At the ML-r2SCAN level, the Ga₃Y(111) surface (Pm-3m) shows a surface formation energy of 0.85 J/m^2. At the ML-r2SCAN level, the Pd₂RuCo₃(102) surface (P4/mmm) shows a surface formation energy of 2.02 J/m^2. According to ML-r2SCAN, the Ti₇W₂₄Sb(331) surface (Fm-3m) has a surface formation energy of 3.24 J/m^2. At the ML-r2SCAN level, the Cd₂BaP₂(10-12) surface (P-3m1) shows a surface formation energy of 0.59 J/m^2. At the ML-r2SCAN level, the LaSc₃Y₄O₁₂(001) surface (C2/c) shows a surface formation energy of 1.28 J/m^2. According to ML-r2SCAN, the Tc₆MoGe(20-21) surface (P-6m2) has a surface formation energy of 2.42 J/m^2. At the ML-r²SCAN+rVV10 level, the MnI(10-10) surface (P-3m1) shows a surface formation energy of 0.20 J/m^2. At the ML-r2SCAN level, the (10-2) surface of HfSiO4 (P-1) shows a surface formation energy of 1.21 J/m^2. At the ML-r2SCAN level, the AuBaB(101) surface (I4₁md) shows a surface formation energy of 0.57 J/m^2. According to ML-r2SCAN, the FeCr₈Si₃(001) surface (P4₂/mmc) has a surface formation energy of 2.39 J/m^2. According to ML-r2SCAN, the AgLuO₂(10-14) surface (R-3m) has a surface formation energy of 0.96 J/m^2. At the ML-r2SCAN level, the Al₃RhLa₂(10-13) surface (P6₃/mmc) shows a surface formation energy of 1.17 J/m^2.